# ML estimates for known or invented materials (not simulated directly)

According to ML-r²SCAN+rVV10 with HSE06 band edges, a SnTe(111) (Fm-3m)/InGaP2(001) (P-4m2) [zincblende (100)] stack has a valence offset (film less substrate) of 0.72 eV.

According to ML-r²SCAN+rVV10 with HSE06 band edges, a Ba5Sb4(100) (Cmce)/SrS(100) (Fm-3m) stack has a valence offset (film less substrate) of 1.84 eV.